These calculated values have been blurred a little, so none is exact

1. Cu2O in Pn-3m, Na on Cu's site next to Zn on Cu's site: approximate HSE06 association energy for (Na(Cu)–Zn(Cu))[1−] from Na(Cu)[0] + Zn(Cu)[1−] (positive means attraction) 0.37 eV
2. monoclinic zirconium oxide in P21/c, complex formed by Ti substituting for Zr and an O vacancy: approximate HSE06 trap depth E_c − E_t (1+/2+) 2.33 eV
3. diamond cubic elemental silicon, complex formed by substitutional Bi and substitutional Pt: approximate HSE06 association energy for (Bi(Si)–Pt(Si))[0] from Bi(Si)[1+] + Pt(Si)[1−] (positive means attraction) 0.37 eV
4. hexagonal lanthanum(III) oxide in P-3m1, complex formed by Y substituting for La and an O vacancy: approximate HSE06 association energy for (Y(La)–V(O))[1+] from Y(La)[0] + V(O)[1+] (positive means attraction) 0.03 eV
5. zinc-blende GaSb in F-43m, interstitial H next to interstitial H: approximate HSE06 (remark: the host may rearrange around H_i(-1)) association energy for (H(i)–H(i))[0] from H(i)[1−] + H(i)[1+] (positive means attraction) 2.33 eV
6. GeO2 in P42/mnm, Sn migration by the vacancy mechanism, rutile, on Ge's site, paired with a vacancy of Ge, charge -4: approximate r2SCAN migration energy barrier along the [0 0 1] direction 3.08 eV
7. monoclinic HfO2 in P21/c, Sr on Hf's site next to interstitial H: approximate HSE06 (remark: the host may rearrange around Sr_Hf–H_i(+2); a lower state of Sr_Hf–H_i(+2) may be missing; the host may rearrange around Sr_Hf(+1)) association energy for (Sr(Hf)–H(i))[2+] from Sr(Hf)[1+] + H(i)[1+] (positive means attraction) -0.44 eV
8. quartz (silicon dioxide) in P3221, complex formed by Mg substituting for Si and Sn substituting for Si: approximate HSE06 (remark: the host may rearrange around Mg_Si–Sn_Si(0); the host may rearrange around Mg_Si(0)) association energy for neutral pair from neutral constituents (positive means attraction) 1.28 eV
9. wurtzite aluminium nitride in P63mc, complex formed by B substituting for Al and B substituting for Al: approximate HSE06 (remark: some electrons of B_Al–B_Al(-2) may be the host's own) association energy for (B(Al)–B(Al))[2−] from B(Al)[0] + B(Al)[0] + 2 e⁻ (positive means attraction) 0.36 eV
10. bixbyite yttrium(III) oxide, complex formed by F substituting for O and Ge substituting for Y: approximate HSE06 trap level E_t − E_v (0/2+) 3.43 eV
11. wurtzite gallium(III) nitride, complex formed by Cd substituting for Ga and Mn substituting for Ga: approximate HSE06 association energy for (Cd(Ga)–Mn(Ga))[1−] from Cd(Ga)[1−] + Mn(Ga)[0] (positive means attraction) 0.58 eV
12. alpha-Al2O3 in R-3c, Ge on Al's site next to Ti on Al's site: approximate HSE06 (remark: some electrons of Ge_Al–Ti_Al(-3) may be the host's own) association energy for (Ge(Al)–Ti(Al))[3−] from Ge(Al)[2−] + Ti(Al)[1−] (positive means attraction) -0.38 eV
13. rock-salt tantalum monocarbide, vacancy-assisted diffusion of substitutional Pd on Ta sites: approximate r2SCAN (remark: The lowest form has the vacancy as far from the guest as the definition allows, so they may repel, and be kept together only by the definition) ΔE_m for 3D migration 4.06 eV
14. β-gallia, Mn(i) diffusion, doubly positive, unpaired electrons: 5: approximate r2SCAN migration energy barrier along the [0 1 0] direction 0.42 eV
15. wurtzite zinc(II) oxide, complex formed by Li substituting for Zn and a Zn vacancy: approximate HSE06 trap level E_t − E_v (2−/1−) 0.86 eV
16. sphalerite (zinc(II) sulfide), complex formed by Ag substituting for Zn and Na substituting for Zn: approximate HSE06 association energy for neutral pair from neutral constituents (positive means attraction) 1.1 eV
17. h-boron nitride in P63/mmc, complex formed by a N vacancy and a H interstitial defect: approximate HSE06 association energy for neutral pair from neutral constituents (positive means attraction) 4.36 eV
18. ZB indium(III) phosphide, complex formed by P on the In site and P on the In site: approximate HSE06 association energy for (P(In)–P(In))[2+] from P(In)[1+] + P(In)[1+] (positive means attraction) 0.91 eV
19. hafnium orthosilicate in I41/amd, complex formed by N substituting for O and Y substituting for Hf: approximate HSE06 association energy for E_F at the CBM (positive means attraction) -0.97 eV
20. 4H-SiC in P63mc, Cl on C's site next to vanadium (V, which isn't a vacancy) on Si's site: approximate HSE06 association energy for (Cl(C)–vanadium(Si))[2+] from Cl(C)[2+] + vanadium(Si)[0] (positive means attraction) 2.02 eV
21. CuAu-I ordered In0.5Ga0.5As in P-4m2, complex formed by Si substituting for Ga and Te substituting for As, atomically ordered alloy: approximate HSE06 association energy for E_F at the VBM (positive means attraction) -0.53 eV
22. orthorhombic disilicon dinitride oxide, F(i) diffusion, singly negative: approximate r2SCAN migration energy barrier along the [0 0 1] direction 1.07 eV
23. ordered Hf0.5Zr0.5O2 in Pc, complex formed by Ga substituting for Hf and Si substituting for Hf, atomically ordered alloy: approximate HSE06 association energy for neutral pair from neutral constituents (positive means attraction) 0.12 eV
24. zinc-blende gallium(III) phosphide, vacancy-assisted diffusion of substitutional Se on P sites, doubly negative: approximate r2SCAN ΔE_m for 3D migration 3.28 eV